Neural-network predictions for possibly hypothetical materials (not calculations).

Formula; Symmetry; Case; Theory; Remark; Result
Zn4Cu9Pt3Au12; F-43m; -; ML-DFT (r2SCAN); -; interband part of Im ε(ω) at a photon energy of 2 eV 11.8
ordered Cs₀.₆Rb₀.₄H; C2/m; -; ML-r2SCAN+rVV10 shifted to the HSE06 gap; -; lowest photon energy with direct absorption coefficient α_dir ≥ 1 μm⁻¹ 3.53 eV
ordered Ti₀.₆₂₅Hf₀.₃₇₅; P4/mmm; -; ML-DFT (r2SCAN); -; unscreened plasma energy of the conduction electrons 3.89 eV
BiNd₆P₃S₉; P2₁/m; (20-1) face, from the bulk band edges; ML-r2SCAN+rVV10; 4f levels left out; EA 3.78 eV
AlBe₂AgO₄; Pmn2₁; -; ML-DFT (r2SCAN); -; net magnetic moment μ 0.000 μB per atom
LiMgAsO4; Pnma; -; ML-DFT (r2SCAN); -; constant-volume specific heat (Cv, 298 K) 0.742 J/g·K
Ir₄RhPd₅; P-62m; -; ML-DFT (r2SCAN); -; optical reflectivity R at 550 nm 75.7 %
Pb₂Ag₆Ga₂AlSrSe₁₂; Pmmm; -; ML-DFT (r2SCAN); -; optical reflectivity R at 450 nm 33.2 %
Ta₃YO₉; Cmcm; -; ML-DFT (r2SCAN); -; predicted fundamental gap including spin–orbit effects 3.15 eV
Ca₂OS; P4/nmm; -; ML-DFT (r2SCAN); -; mean energy of the longitudinal polar phonons 47.6 meV
CuSrTeO₆; P312; -; ML-DFT (r2SCAN); -; energy offset of the next same-spin conduction band 0.34 eV
Ca2Zn3Rh; Cm; -; ML-DFT (r2SCAN); -; ρλ along the worst axis 23.3 ×10⁻¹⁶ Ω m²
Zn₂Ca₆Ba; C2/m; -; ML-DFT (r2SCAN); -; position of the lowest plasmon resonance 9.0 eV
LaNd₂MgSi₃Ni₂; P-42m; -; ML-DFT (r2SCAN); -; optical reflectivity R at 450 nm 45.8 %
YGa(BO3)2; R-3; -; ML-r2SCAN shifted to the HSE06 gap; -; predicted onset energy in excess of the band gap E_g 0.288 eV
Pt2Ag2ZnIn; Ibam; -; ML-DFT (r2SCAN); -; optical reflectivity R at 633 nm 70.1 %